In place of calculations or measurements, all entries below give a machine-learned model's estimate of what the named method would yield. Some random noise has been added.

Checked the estimated hybrid DFT (HSE06) binding energy (isolated defects minus complex) for neutral pair from neutral constituents for C on Se's site next to interstitial B in zinc-blende ZnSe (F-43m) and got 4.99 eV.
The association energy for neutral pair from neutral constituents (positive means attraction) for Ge on Sn's site next to P on O's site in alpha-SnO (P4/nmm), according to estimated hybrid DFT (HSE06), is 0.22 eV.
For the (Auᵢ–F_{O}) defect complex in corundum (Al₂O₃), the binding energy (positive if they attract) (between neutral defects) expected from estimated hybrid DFT (HSE06) is 3.1 eV.
Note on the Ag(111)/Al-terminated 211 MAX-structured Ti₂AlC(0001) stack with oxygen at a coverage of 1/3 ML between the layers (remark: not checked against measurements): relaxed work of adhesion with estimated DFT (r2SCAN) is about 1.7 J/m2.
The best-site segregation energy for an interstitial hafnium atom placed at the PdGe (MnP type)-on-Si(001) interface (remark: an idealized interface), according to estimated DFT (r2SCAN), is -2.7 eV.
The predicted dopant segregation energy for fluorine at an interstitial site at the Si(111) face beneath a layer of Ir (remark: an idealized interface), using estimated DFT (r2SCAN), is about -1.52 eV.
Within estimated hybrid DFT (HSE06), the binding energy (positive if they attract) (between neutral defects) for the complex formed by vanadium on the Ga site and an interstitial vanadium atom in CuAu-I ordered In0.5Ga0.5As (P-4m2, long-range-ordered alloy) comes to about 1.4 eV.
In the case of Cr(110) deposited over hydrogen at a dose of 1.0e15 cm^-2 on rock salt-structured NbN(110) (remark: not checked against measurements), the relaxed work of separation from estimated DFT (r2SCAN) is about 2.52 J/m2.
For a system consisting of the vacancy-centred Se3V cluster in diamond cubic Si with the palladium interstitial attached (remark: all defects neutral), the estimated hybrid DFT (HSE06) interstitial trapping energy is 1.6 eV.
The short answer is that the estimated r²SCAN+rVV10 relaxed film-substrate work of separation for CuZn(110) deposited over an amount of sulfur equivalent to 3/4 ML on Co2Si-structured Ni₂Si(210) (remark: this method has passed no lab check, and failed one on pairs that react) is about 1.7 J/m2.
For a hafnium–manganese defect pair (Hf_{i}–Mn_{i}) in InGaZnO4 (IGZO) (P2/m, No. 10, ordered arrangement of the alloy atoms), the pair binding energy (positive means attraction) for neutral defects at the estimated hybrid DFT (HSE06) level of theory is 0.21 eV.
The binding energy of the complex for neutral pair from neutral constituents (> 0 is attractive) for Co on Si's site next to interstitial Sc in diamond cubic Si (Fd-3m), according to estimated hybrid DFT (HSE06), is 2.1 eV.
In the case of CuPd(110) deposited over hydrogen at 9.3 atoms per nm² on rutile-structured RuO₂(100) (remark: not checked against measurements), the impurity-modified work of separation from estimated DFT (r2SCAN) is about 1.0 J/m2.
Estimated r²SCAN+rVV10 puts the work of adhesion (energy per area to part the interface into relaxed surfaces, leaving the impurity where the energy is lower) for the CuZn(110)/A-type sesquioxide-structured La₂O₃(0001) stack with manganese impurities at 1.2e15 cm⁻² between the layers (remark: this method failed a lab check: a work of adhesion's change between two substrates) at 2.2 J/m2.
Applied to Al(111) in contact with rock salt-structured LiF(001) across an interface containing 1.3e15 atoms/cm² of carbon (remark: not checked against measurements), estimated DFT (r2SCAN) gives the interfacial work of separation as 0.1 J/m2.
